Learned estimates of DFT results for real and hypothetical materials (not first-principles results):

Q: What does ML-HSE06 give for Nd on Mg's site in Sr3Mg2Mn2As4 [P-3m1] (remark: further charges may be stable; 4f levels left out)?
A: The transition level ε(+/0) measured from the VBM is 1.07 eV.

Task: estimate the ML-r2SCAN with HSE06 band edges result for a B_i center in BeB16N16 [P3m1] (remark: further charges may be stable).
Answer: transition level ε(+/0) measured from the VBM 2.39 eV

Q: What does ML-HSE06 give for a Sb_Ga center in ordered Ga0.2In0.8Sb [Imm2] (remark: further charges may be stable)?
A: The transition level ε(+/0) measured from the VBM is 0.42 eV.

Task: estimate the ML-DD-RSH-CAM result for S on Cl's site in RbCdCl3 [Pnma] (remark: further charges may be stable).
Answer: transition level ε(+/0) measured from the VBM 2.93 eV

Task: estimate the ML-DD-RSH-CAM result for a V_Se center in BiSb2Se5 [Pnnm] (remark: further charges may be stable).
Answer: transition level ε(+/0) measured from the VBM 0.80 eV

Q: What does ML-HSE06 give for an Ir_Al center in Sr3AlSb3 [Cmce] (remark: further charges may be stable)?
A: The transition level ε(+/0) measured from the VBM is 0.22 eV.

Q: What does ML-HSE06 give for a Sr_Ag center in AgCu2AsS4 [I-42m] (remark: further charges may be stable)?
A: The transition level ε(+/0) measured from the VBM is 1.14 eV.

Task: estimate the ML-HSE06 result for an Al_P center in Al13AsP10Se3 [P3] (remark: further charges may be stable).
Answer: transition level ε(+/0) measured from the VBM 1.09 eV

Q: What does ML-r2SCAN+rVV10 with HSE06 band edges give for Mn on Cd's site in Cd4TeSe3 [Pmm2] (remark: further charges may be stable)?
A: The transition level ε(+/0) measured from the VBM is 0.01 eV.

Task: estimate the ML-r2SCAN with HSE06 band edges result for a V_O center in LiCrTiO4 (lithium chromium titanium oxide) [P4322] (remark: further charges may be stable).
Answer: transition level ε(+/0) measured from the VBM 3.00 eV

Q: What does ML-HSE06 give for F on O's site in CsPrP4O12 [P21] (remark: further charges may be stable; 4f levels left out)?
A: The transition level ε(+/0) measured from the VBM is 4.70 eV.

Q: What does ML-r2SCAN+rVV10 with HSE06 band edges give for Te on Se's site in Ba4Al2Te2Se5 [P4/mbm] (remark: further charges may be stable)?
A: The transition level ε(+/0) measured from the VBM is 0.25 eV.

Q: What does ML-HSE06 give for a H_i center in Cu2S (cuprous sulfide) [P43212] (remark: further charges may be stable)?
A: The transition level ε(+/0) measured from the VBM is 0.62 eV.

Q: What does ML-DD-RSH-CAM give for a H_i center in AuPS4 [P-1] (remark: further charges may be stable)?
A: The transition level ε(+/0) measured from the VBM is 1.09 eV.

Q: What does ML-r2SCAN with HSE06 band edges give for a Ca_Mo center in CaMoO4 (calcium molybdenum oxide) [I41/a] (remark: further charges may be stable)?
A: The transition level ε(+/0) measured from the VBM is 1.97 eV.

Q: What does ML-r2SCAN with HSE06 band edges give for a Co_Ca center in CaCd2SiGe2O9 [P2/c] (remark: further charges may be stable)?
A: The transition level ε(+/0) measured from the VBM is 1.56 eV.